These calculated values have been blurred a little, so none is exact

At the approximate HSE06 level, an Y_Zr substitution beside Ti substituting for Zr in monoclinic ZrO2 (remark: the host may rearrange around Ti_Zr–Y_Zr(+1)) shows a +1/0 level, VBM-referenced of -0.02 eV.